Surrogate-model predictions for real and hypothetical materials (not simulated directly)

monoclinic Mg11Al14O32 (magnesium aluminum oxide) (No. 5), Al_Mg
functional: ML-DD-RSH-CAM
remark: further charges may be stable
ε(+/0) − Ev: 7.9 eV

cubic ordered Ga0.25In0.75P (No. 215), P_In
functional: ML-DFT-HSE06
remark: further charges may be stable
ε(+/0) − Ev: 1.2 eV

Sr2GeSe4 (Ama2), O on Se's site
functional: ML-r2SCAN+rVV10 with HSE06 band edges
remark: further charges may be stable
ε(+/0) − Ev: 0.2 eV

monoclinic Ca3B2P4 (No. 15), B_P
functional: ML-DD-RSH-CAM
remark: further charges may be stable
ε(+/0) − Ev: 0.3 eV